# Neural-network predictions for real and hypothetical materials

compound, space group, functional, lowest plasma frequency ω_p [eV]
Sr3Mn2TiLi9, P-3m1, ML-r2SCAN+U, 1.5
Sc2NiGa8, P4/mmm, ML-r2SCAN meta-GGA, 3.9
CuBeS2, R3m, ML-r2SCAN meta-GGA, 2.5
Nb2GaSi3Pt16, Pmma, ML-r2SCAN meta-GGA, 1.6
ZrScCP, P-6m2, ML-r2SCAN meta-GGA, 1.4
Au3Ti4Al2, C2/m, ML-r2SCAN meta-GGA, 1.6
CrMg4Zn3, R-3m, ML-r2SCAN meta-GGA, 4.9
Y3Co2, P4/mbm, ML-r2SCAN meta-GGA, 1.3
ZrAg3Ge3, P-42_1m, ML-r2SCAN meta-GGA, 2.6
Ba2Ag6ZnGa, C2/m, ML-r2SCAN meta-GGA, 2.9
Pt3Sn2Sb, Cmcm, ML-r2SCAN meta-GGA, 5.0
Ge3Pd2Pt4, C2/m, ML-r2SCAN meta-GGA, 3.4